Q: What does ML-r2SCAN+rVV10 give for CdPuCl6 in C2/m?
A: The predicted band gap is 1.1 eV.

Q: What does ML-r2SCAN+U+rVV10 give for triclinic Gd₄I₈BrCl₃ in P1?
A: The mean electron effective mass is 26 m_e.